According to ML-r2SCAN+D3, amorphous As16Ge5Si9Te70 (remark: a learned potential made the glass) has an energy of formation (E_form) of 0.08 eV/atom.

At the ML-r2SCAN+D3 level, amorphous Ge₁₆Si₁₅As₁₈S₅₁ (at.%) (remark: a learned potential made the glass) shows an energy of formation (E_form) of -0.33 eV/atom.